# Values estimated by a neural network for known or invented materials (not simulated directly)

Cs hopping between interstitial positions in CsCaP3O9 (P-6c2) (ion charge: 1, path: the easiest) was studied in ML-r2SCAN on a learned potential's paths, where its migration barrier Em equals 1.04 eV. Within ML-r²SCAN, TaTi10Mo3N17 (C2) is found to have a ρ(300 K) of 87 uOhm cm.